silver beta-alumina (Al11AgO17); ML-r2SCAN meta-GGA; hole polaron mass 18.0 m_e
MnBr2 [P63/mmc]; ML-r2SCAN+rVV10 shifted to the HSE06 gap; refractive index at 589 nm 1.99
CrIn2ScO6 [R3, no. 146]; ML-r2SCAN+U; estimated least direct gap slope with log volume -1.17 eV
Sr3BiN (100)/Ca3AsN (110), lattice match 3; ML-r2SCAN+rVV10 with HSE06 band edges; conduction offset (film less substrate) -0.62 eV
Nb4RhC2 [Cmcm]; ML-r2SCAN meta-GGA; absorption of a small sphere in water (700 to 1350 nm) 4.14 μm²/μm³
Ni12BaB6 [R-3m, no. 166]; ML-r2SCAN meta-GGA; lowest plasmon 14.4 eV
N14H22O8P2Te2 [P-1]; ML-r2SCAN meta-GGA; r2SCAN gap without the coupling 3.28 eV
DyNi2Al2 [P4/nmm]; ML-r2SCAN meta-GGA; sunlight absorbed by an opaque piece 34.9 %
Ni5Pd4Cu [C2/m]; ML-r2SCAN meta-GGA; spin polarisation at Fermi level -74 %
interface of GeSn (12.5% Sn) with SiGe (62.5% Ge), (001) orientation, at the in-plane lattice constant of Si0.75Ge0.25; ML-HSE06 + spin-orbit coupling; estimated first layer's gap 0.243 eV
Au6SiBi2 [Immm, no. 71]; ML-r2SCAN meta-GGA; sunlight absorbed by an opaque piece 29.8 %
Ca6SbIn2 [P42/mnm, no. 136]; ML-r2SCAN meta-GGA; unscreened plasma energy of free electrons 1.59 eV
La6SeO12 [I-4c2, no. 120], 300 K; ML-r2SCAN meta-GGA; four phonon percent of heat carrying phonons scattering 7.0
ordered Cd0.5Mg0.5GeAs2 [I-4, no. 82]; ML-r2SCAN meta-GGA; electron mass (in the ab plane) 0.069 m_e
CaAs2F12 [P-1, no. 2]; ML-r2SCAN+rVV10; hole density of states mass 25.0 m_e
TiTa2TeC2 [I4/mmm]; ML-r2SCAN meta-GGA; universal anisotropy index 3.1
Ir2Y3Ge3 [Cmcm, no. 63]; ML-r2SCAN meta-GGA; hydrostatic bulk modulus 117 GPa
MnMgSiO4 [P43, no. 78]; ML-r2SCAN+U; magnetisation 0.000 T
ErRe2 [P63/mmc]; ML-r2SCAN meta-GGA; elastic constant (C44) 48.9 GPa
TiSiAs [P4/nmm, no. 129]; ML-r2SCAN meta-GGA; reflectance (550 nm) 49.9 %
Ir6InSc5 [Immm, no. 71]; ML-r2SCAN meta-GGA; interband ε2 (5 eV) 17.6
Ca3Rb2Cs4Cl9F3 [Cc, no. 9]; ML-r2SCAN+rVV10; volume 29.8 Å³/atom
IrNi6InCaO11 [Fm-3m, no. 225]; ML-r2SCAN meta-GGA; volume 10.7 Å³/atom
HgSb2O6 [P-31m, no. 162], (11-20) surface; ML-r2SCAN+rVV10; estimated gap at face 1.03 eV